Machine-learning estimates, not calculations

Compound	Space group	Case	Functional	Remark	Result
InGaZnO4	P2/m	Li on Ga's site next to Na on Ga's site, an ordered alloy	ML-HSE06	shallow levels aren't counted	(+/0) donor level above the valence band 0.2 eV
β-Si3N4	P63/m	Hf on Si's site next to S on N's site	ML-HSE06	shallow levels aren't counted	(+/0) donor level above the valence band 3.81 eV
wurtzite AlN	P63mc	Al on N's site next to Y on Al's site	estimated HSE06	shallow levels aren't counted	(3+/2+) triple donor level above the valence band 2.02 eV
monoclinic HfO2	P21/c	In on Hf's site next to Te on O's site	surrogate HSE06	shallow levels aren't counted	(7+/5+) transition level above the valence band 0.46 eV
wurtzite BeO	P63mc	(Zr_Be + Ti_Be) complex	ML-predicted HSE06	shallow levels aren't counted	(+/0) donor level above the valence band 6.18 eV
diamond cubic Si	-	(Au_Si + Ag_Si) complex	ML-estimated HSE06	shallow levels aren't counted	(-/2-) double acceptor level above the valence band 1.05 eV
3C-SiC	F-43m	vacancy of C next to interstitial K	surrogate HSE06	shallow levels aren't counted	(3+/2+) triple donor level above the valence band 0.92 eV
zircon (ZrSiO4)	-	(Na_Zr + Ge_Si) complex	estimated HSE06	shallow levels aren't counted	(+/0) donor level above the valence band 0.37 eV